Surrogate-model predictions (not simulated directly)

When the (10-1) facet of Lu₆S₅ in C2/m is calculated with ML-DFT (r2SCAN), the work function Φ is 2.60 eV.